{"formula": "tetragonal PrRe2B2", "sg": "I4, No. 79", "xc": "ML-r2SCAN", "lowest plasma frequency [eV]": 2.51}
{"formula": "CuTh2(PO4)3", "sg": "C2/c", "xc": "ML-r2SCAN", "distance to the next conduction band [eV]": 0.03}
{"formula": "tetragonal Na2RaP2", "sg": "I4/mmm, No. 139", "xc": "ML-r2SCAN+rVV10", "estimated least direct gap slope with log volume [eV]": -0.23}
{"formula": "orthorhombic Y4GeSe3", "sg": "Cmmm, No. 65", "xc": "ML-r2SCAN", "interband ε2 (1.25 eV)": 2.82}
{"formula": "monoclinic Y4Rh", "sg": "Cc, No. 9", "xc": "ML-r2SCAN", "permittivity at 633 nm (ε2)": 16.9}
{"formula": "AgAu5Al", "sg": "P4/mmm", "xc": "ML-r2SCAN", "Debye temperature [K]": 159}
{"formula": "tetragonal La7Al2Ag9Sn6", "sg": "P4mm, No. 99", "xc": "ML-r2SCAN", "reflectance (650 nm) [%]": 53.0}
{"formula": "IrPtY4Si2", "sg": "P-6m2", "xc": "ML-r2SCAN", "highest plasma frequency [eV]": 3.64}
{"formula": "RbLiF2", "sg": "C2/c", "xc": "ML-r2SCAN", "estimated least direct gap slope with log volume [eV]": -5.80}
{"formula": "tetragonal SrZnSi2As4", "sg": "I-4, No. 82", "case": "at 300 K", "xc": "ML-r2SCAN", "frequency below which heat is carried (90%) [cm-1]": 148}
{"formula": "PtSb2S4", "sg": "I4cm", "xc": "ML-r2SCAN+rVV10", "cohesive energy [eV/atom]": 3.74}
{"formula": "tetragonal GaAtS", "sg": "P4mm, No. 99", "case": "at 300 K", "xc": "ML-r2SCAN+rVV10", "isochoric heat capacity [MJ/(m³ K)]": 1.26}
{"formula": "KCu2S3", "sg": "P21/c", "case": "(021) surface, from the bulk band edges", "xc": "ML-HSE06", "electron affinity [eV]": 3.52}
{"formula": "hexagonal Y3Pt7Ge2", "sg": "P63/mmc, No. 194", "xc": "ML-r2SCAN", "resistivity times mean free path along worst axis [×10⁻¹⁶ Ω m²]": 31.8}
{"formula": "trigonal Ca2Ni2Hf", "sg": "P-3m1, No. 164", "xc": "ML-r2SCAN", "resistivity times mean free path along worst axis [×10⁻¹⁶ Ω m²]": 37.5}
{"formula": "monoclinic HgSeO2(TeO3)2", "sg": "C2/m, No. 12", "xc": "ML-r2SCAN+rVV10 shifted to the HSE06 gap", "refractive index at long wavelengths": 2.00}